| Formula | Space group | System | Theory | Result |
|---|---|---|---|---|
| triclinic H10C8NO3 | P-1 | temperature: 300 | ML-r²SCAN | direction-averaged phonon thermal conductivity of the isotopically pure crystal at 300 K from the Boltzmann transport equation with r2SCAN 1.80 W/m-K |
| tetragonal MgZnTe2 | P-4m2 | temperature: 300 | ML-r²SCAN+rVV10 | direction-averaged phonon thermal conductivity of the isotopically pure crystal at 300 K from the Boltzmann transport equation with r2SCAN 12.7 W/m-K |
| Ba2CaIrO6 | P21/c | at 300 K | ML-r²SCAN | kL (no isotope scattering) 1.89 W/m-K |
| rhombohedral SrZn(MoO4)2 | R-3 | at 300 K | ML-r²SCAN | kL (no isotope scattering) 1.08 W/m-K |
| rhombohedral BaCa2MnPHF4 | R3m | at 300 K | ML-r²SCAN | kL (no isotope scattering) 2.56 W/m-K |
| HfV2O7 | C2/c | at 300 K | ML-r²SCAN | kL (no isotope scattering) 2.74 W/m-K |
| stannite Cu2MnGeTe4 | - | at 300 K | ML-r²SCAN+rVV10 | kL (no isotope scattering) 6.2 W/m-K |
| SrLa4Zn3SbPtO13 | P-1 | at 300 K | ML-r²SCAN+U | kL (no isotope scattering) 1.96 W/m-K |
| Mg2TiAl2Ga2O9 | P2/m | - | ML-r²SCAN | direction-averaged phonon thermal conductivity of the isotopically pure crystal at 300 K from the Boltzmann transport equation with r2SCAN 15.9 W/m-K |
| trigonal LiMgAlF6 | P321 | - | ML-r²SCAN+rVV10 | direction-averaged phonon thermal conductivity of the isotopically pure crystal at 300 K from the Boltzmann transport equation with r2SCAN 6.2 W/m-K |
| orthorhombic Rb3AgSr2Si2O8 | Pca21 | temperature: 300 | ML-r²SCAN+rVV10 | direction-averaged phonon thermal conductivity of the isotopically pure crystal at 300 K from the Boltzmann transport equation with r2SCAN 0.86 W/m-K |
| Ba2SeS | R-3m | at 300 K | ML-r²SCAN+rVV10 | kL (no isotope scattering) 5.5 W/m-K |
| K12Ag5GeBi3Te6 | Imm2 | temperature: 300 | ML-r²SCAN | direction-averaged phonon thermal conductivity of the isotopically pure crystal at 300 K from the Boltzmann transport equation with r2SCAN 0.39 W/m-K |
| triclinic Fe9O10 | P-1 | at 300 K | ML-r²SCAN+U | kL (no isotope scattering) 5.6 W/m-K |
| tetragonal CuFeSe2 | P-4m2 | - | ML-r²SCAN+rVV10 | direction-averaged phonon thermal conductivity of the isotopically pure crystal at 300 K from the Boltzmann transport equation with r2SCAN 7.8 W/m-K |
| InGaSe3 | Cm | at 300 K | ML-r²SCAN | kL (no isotope scattering) 3.6 W/m-K |
| rhombohedral CaBi2Te4 | R-3m | - | ML-r²SCAN+rVV10 | direction-averaged phonon thermal conductivity of the isotopically pure crystal at 300 K from the Boltzmann transport equation with r2SCAN 2.02 W/m-K |
| cubic LiBi5Te4Se4 | F-43m | at 300 K | ML-r²SCAN+rVV10 | kL (no isotope scattering) 0.73 W/m-K |
| triclinic Fr2KVF6 | P-1 | at 300 K | ML-r²SCAN+U | kL (no isotope scattering) 0.93 W/m-K |
| monoclinic Y2O(PbN2)2 | C2/c | at 300 K | ML-r²SCAN | kL (no isotope scattering) 6.0 W/m-K |
| triclinic NaW2O4Cl5 | P-1 | temperature: 300 | ML-r²SCAN+rVV10 | direction-averaged phonon thermal conductivity of the isotopically pure crystal at 300 K from the Boltzmann transport equation with r2SCAN 1.12 W/m-K |
| tetragonal ZrMn2Te2W3Se8 | P4122 | at 300 K | ML-r²SCAN | kL (no isotope scattering) 3.6 W/m-K |
| orthorhombic YMnFeO5 | Pbam | at 300 K | ML-r²SCAN+U | kL (no isotope scattering) 8.9 W/m-K |
| Sn3As2PO9 | R3 | at 300 K | ML-r²SCAN+U | kL (no isotope scattering) 0.92 W/m-K |
| tetragonal NaCd2InSe4 | I-42m | - | ML-r²SCAN | direction-averaged phonon thermal conductivity of the isotopically pure crystal at 300 K from the Boltzmann transport equation with r2SCAN 2.25 W/m-K |
| MgCa2Sb2 | P42/nmc | temperature: 300 | ML-r²SCAN+rVV10 | direction-averaged phonon thermal conductivity of the isotopically pure crystal at 300 K from the Boltzmann transport equation with r2SCAN 2.53 W/m-K |
| tetragonal Tl4SrTeSe2 | I4/mcm | - | ML-r²SCAN | direction-averaged phonon thermal conductivity of the isotopically pure crystal at 300 K from the Boltzmann transport equation with r2SCAN 0.50 W/m-K |
| cubic Ni2W3O8 | P213 | - | ML-r²SCAN | direction-averaged phonon thermal conductivity of the isotopically pure crystal at 300 K from the Boltzmann transport equation with r2SCAN 5.1 W/m-K |
| cubic Cs2PbF6 | Fm-3m | at 300 K | ML-r²SCAN+rVV10 | kL (no isotope scattering) 0.71 W/m-K |
| tetragonal Fe11Mo6O32 | P-42m | at 300 K | ML-r²SCAN+U | kL (no isotope scattering) 2.68 W/m-K |
| monoclinic AgAuIn2Te2S2 | C2 | - | ML-r²SCAN+rVV10 | direction-averaged phonon thermal conductivity of the isotopically pure crystal at 300 K from the Boltzmann transport equation with r2SCAN 0.38 W/m-K |
| LuAlO3 | Pnma | at 300 K | ML-r²SCAN+U | kL (no isotope scattering) 10.9 W/m-K |